crystal  symmetry  system  method  remark  (+1/0) charge transition level above the VBM [eV]
Y₇LaO₁₂  C2/c  nickel-for-yttrium substitution (Ni_Y)  ML-r2SCAN with HSE06 band edges  further charges may be stable  1.19
Cd5SeS4  R3m  Tb on Cd's site  ML-r2SCAN+rVV10 with HSE06 band edges  further charges may be stable; 4f levels left out  1.66
strontium tetraphosphate  P-1  lithium-for-strontium substitution (Li_Sr)  ML-r2SCAN with HSE06 band edges  further charges may be stable  0.67
Ti₃Sn₂O₈  C2/m  missing oxygen atom (v_O)  ML-HSE06  further charges may be stable  1.87
GaSr₃AgS₅  P1  promethium-for-strontium substitution (Pm_Sr)  ML-r2SCAN with HSE06 band edges  further charges may be stable; 4f levels left out  2.63
ScBa₃Sb₃  P2₁/c  scandium-on-antimony antisite (Sc_Sb)  ML-r2SCAN+rVV10 with HSE06 band edges  further charges may be stable  0.73
GeSe2  Fdd2  Gd on Ge's site  ML-DD-RSH-CAM  further charges may be stable; 4f levels left out  1.06
Ca2HfO4  Pbam  Nb on Hf's site  ML-r2SCAN with HSE06 band edges  further charges may be stable  3.73
ordered MgSiAs₁.₅P₀.₅  C2  niobium-for-silicon substitution (Nb_Si)  ML-r2SCAN with HSE06 band edges  further charges may be stable  0.79
barium fluorosilicate  R-3  missing fluorine atom (v_F)  ML-r2SCAN with HSE06 band edges  further charges may be stable  7.11
ordered Sc₀.₁₂₅Ga₀.₈₇₅N  Cm  silicon-for-gallium substitution (Si_Ga)  ML-HSE06  further charges may be stable  3.36
Y₂CaS₄  Pnma  chlorine-for-sulfur substitution (Cl_S)  ML-HSE06  further charges may be stable  2.52